Estimates, from a fitted model

Columns: ML-estimated band-gap energy [eV]; ML-estimated Debye temperature [K]; ML-estimated melting point [K]; ML-estimated ε_∞
Sr₂CdCu₂Se₂O₂: 1.94 246 1478 6.3
CuIn₂O₆: 1.65 405 1289 5.8
Cu7PS5I: 2.00 252 1182 7.2
lutetium terbium vanadium oxide (Lu₀.₈₈Tb₀.₁₂VO₄): 3.70 407 2026 3.98
potassium tantalum hafnium sulfide (K₆Ta₀.₄Hf₃.₆S₂₅): 2.22 217 964 4.79
FO₂SbSr: 3.45 275 1242 3.52
strontium sodium fluoride (SrNaF₃): 10.41 391 1306 1.94
ZnCa₂TeO₆: 4.27 475 1852 3.63
YAl₃S₆: 3.17 361 1451 5.5
Rb₂SeBr₆: 2.05 138 875 4.71
La₀.₈₆Ti₁.₁₄N₀.₆₆O₂.₂₈: 1.49 506 2220 7.0
gallium iron oxide (Ga₁.₃Fe₀.₇O₃): 2.55 585 1749 4.35
strontium cadmium silver phosphide (Sr₂Cd₂AgP₃): 1.24 274 1348 10.5
GeKS₄Sm: 3.10 224 1271 4.90
Y₀.₉ScBi₀.₁SeO₂: 2.48 365 2012 5.7
copper cobalt chloride (Cu₂CoCl₄): 2.92 197 671 3.78
SrMn2P1.94N0.06 [I4/mmm]: 0.74 330 1700 11.1
Cs2Cd0.14Zn5.86S7: 3.54 253 1448 4.43
Ag₂Ga₂Ge₀.₉₈Sn₀.₀₂S₆: 2.71 252 1115 5.7
cesium magnesium fluoride (CsMgF₃): 10.45 324 1124 2.07
Al0.85Ga0.15N: 5.46 864 2453 4.28
NiSiO3: 4.65 663 1771 3.13
magnesium nickel oxide (Mg₀.₉₂Ni₀.₀₈O) [Fm3̄m, #225]: 5.25 913 2630 3.05
zirconium hafnium selenide (Zr₀.₉Hf₀.₁Se₂): 1.07 217 1595 9.7